These calculated values have been blurred a little, so none is exact

Task: estimate the approximate HSE06 result for the Ti_Hf-Y_Hf pair in monoclinic HfO2 (remark: the host may rearrange around Ti_Hf–Y_Hf(+1)).
Answer: energy lowering upon pairing, Ti_Hf(+1) + Y_Hf(0) → Ti_Hf–Y_Hf(+1) -0.12 eV

Task: estimate the approximate HSE06 result for a single S atom replacing C adjacent to interstitial F in 4H-SiC.
Answer: ε(+3/+1) referenced to the valence band edge 0.57 eV

Q: What does approximate HSE06 give for the nearest-neighbour configuration of one P atom in place of a host N atom and Fe at a site normally held by Ga in wurtzite GaN (P63mc)?
A: The binding energy of the complex formed via Fe_Ga(-1) + P_N(0) → Fe_Ga–P_N(-1) is 0.07 eV.

Q: What does approximate HSE06 give for Zn on Al's site next to a vacancy of Al in α-Al2O3 (remark: Zn_Al–v_Al(+2) can rearrange into a lower defect; Zn_Al–v_Al(+1) can rearrange into a lower defect; Zn_Al–v_Al can rearrange into a lower defect)?
A: The +2/+1 charge-state transition energy above the VBM is 0.29 eV.